Estimated by a model fitted to DFT

| crystal | space group | case | method | remark | result |
|---|---|---|---|---|---|
| Al2O3 (aluminum(III) oxide) | #12 | interstitial Ta (Ta_i) diffusion, θ-phase, +2 charge state | ML-HSE | - | migration barrier 1.29 eV |
| β-trisilicon tetranitride | - | Zn dopant on a Si site complexed with a Cd dopant on a Si site | ML-HSE | - | association energy (positive if bound) for Fermi energy at the valence band edge 0.79 eV |
| zincblende Si0.5Ge0.5 | #216 | C interstitial complexed with a Ga dopant on a Ge site, chemically ordered alloy | ML-HSE | shallow levels aren't counted | (0/−) defect level above the top of the valence band 0.52 eV |
| cubic boron monoarsenide | #216 | In dopant on a B site complexed with a Fe dopant on a B site | surrogate HSE | shallow levels aren't counted | (+/−) defect level above the top of the valence band 0.73 eV |
| bixbyite diindium trioxide | #206 | Na interstitial complexed with a S dopant on an O site | estimated HSE | shallow levels aren't counted | (3+/+) defect level above the top of the valence band 1.24 eV |
| ZnO (zinc monoxide) | - | F interstitial complexed with a Cl dopant on an O site | estimated HSE | - | association energy (positive if bound) for (Cl_O-F_i)[+] formed from Cl_O[+] + F_i[0] 0.23 eV |
| AlN (aluminium nitride) | - | Al vacancy complexed with a Mn dopant on an Al site | ML-predicted HSE | - | association energy (positive if bound) for (Mn_Al-V_Al)[2−] formed from Mn_Al[−] + V_Al[−] 0.63 eV |
| SiC (carborundum) | #216 | interstitial Co (Co_i) diffusion, 3C, +1 charge state | ML-estimated r²SCAN | - | migration barrier 2.77 eV |
| 2H-tungsten(IV) sulfide | #194 | N dopant on a S site complexed with a La dopant on a W site | ML-predicted HSE | shallow levels aren't counted | (0/−) defect level above the top of the valence band 0.6 eV |
| rutile tin(IV) oxide | - | Sc dopant on a Sn site complexed with a F dopant on an O site | ML-predicted HSE | shallow levels aren't counted | (+/0) defect level above the top of the valence band 0.48 eV |
| baddeleyite-type hafnium(IV) oxide | - | Cr interstitial complexed with the Be interstitial | ML-predicted HSE | shallow levels aren't counted | (0/−) defect level above the top of the valence band 5.02 eV |
| MgO (magnesium monoxide) | - | Zr dopant on a Mg site complexed with a Fe dopant on a Mg site | surrogate HSE | - | association energy (positive if bound) for Fermi energy at mid-gap 0.08 eV |
| alpha-quartz silicon(IV) oxide | #154 | Li interstitial complexed with the Li interstitial | ML-predicted HSE | shallow levels aren't counted | (2+/0) defect level above the top of the valence band 4.97 eV |
| β-Ga2O3 | C2/m | C on O's site next to interstitial Co | surrogate HSE | shallow levels aren't counted | (+/0) defect level above the top of the valence band 3.03 eV |
| InGaZnO4 (indium gallium zinc oxide) | #10 | Y dopant on an In site complexed with a Cd dopant on a Zn site, chemically ordered alloy | ML-estimated HSE | - | association energy (positive if bound) for (Cd_Zn-Y_In)[0] formed from Cd_Zn[0] + Y_In[0] 0.05 eV |
| BeO | P63mc | W migration by the interstitial mechanism, wurtzite, charge +1 | ML-r²SCAN | - | migration barrier 1.71 eV |